Formula; Space group; Functional; Longitudinal acoustic velocity [km/s]
triclinic Ni6FeGa2Mn; #1; ML-r2SCAN meta-GGA; 5.61
orthorhombic RhPt4Al16Th3Ba8; #47; ML-r2SCAN meta-GGA; 3.91
tetragonal Zn8NbHfY3; #139; ML-r2SCAN meta-GGA; 4.48
hexagonal In3Ti; #194; ML-r2SCAN meta-GGA; 3.98